FeGaV4O12 (P1) was studied in ML-r²SCAN+U, where its transverse acoustic velocity equals 3.04 km s⁻¹.

Within ML-DFT (r2SCAN), ZrCr6Si6 (P6/mmm) is found to have a transverse acoustic velocity of 4.98 km s⁻¹.

Ca3In2Ge3 (Immm) was studied in ML-DFT (r2SCAN), where its transverse acoustic velocity equals 2.41 km s⁻¹.

Within ML-r²SCAN+rVV10, La4Ni2Mo2AsSe5 (P4mm) is found to have a transverse acoustic velocity of 2.42 km s⁻¹.

Within ML-DFT (r2SCAN), Y2RuIn (P4/mmm) is found to have a transverse acoustic velocity of 2.35 km s⁻¹.

Co2TiO5 (C2/c) was studied in ML-r²SCAN+U, where its transverse acoustic velocity equals 4.56 km s⁻¹.

Ge6B5P4 (P-4m2) was studied in ML-DFT (r2SCAN), where its transverse acoustic velocity equals 4.70 km s⁻¹.

Zr6ZnSb2 (P-62m) was studied in ML-DFT (r2SCAN), where its transverse acoustic velocity equals 3.00 km s⁻¹.

Mg3H15C15ClO5 (P21) was studied in ML-DFT (r2SCAN), where its transverse acoustic velocity equals 2.26 km s⁻¹.

Sr2MnSi2O7 (P-42_1m) was studied in ML-r²SCAN+U, where its transverse acoustic velocity equals 3.22 km s⁻¹.

TlNpOBr4 (Aem2) was studied in ML-r²SCAN+rVV10, where its transverse acoustic velocity equals 1.28 km s⁻¹.

Within ML-DFT (r2SCAN), Sr2LaTa3O11 (Immm) is found to have a transverse acoustic velocity of 3.14 km s⁻¹.

Al5PdAu4 (P4/mmm) was studied in ML-DFT (r2SCAN), where its transverse acoustic velocity equals 1.72 km s⁻¹.

Within ML-DFT (r2SCAN), Sc5MnNi4 (P4/mmm) is found to have a transverse acoustic velocity of 2.99 km s⁻¹.

Within ML-r²SCAN+U, ZrSeO4 (I4_1/amd) is found to have a transverse acoustic velocity of 3.23 km s⁻¹.

MnPd6Cu5 (Cmmm) was studied in ML-DFT (r2SCAN), where its transverse acoustic velocity equals 2.25 km s⁻¹.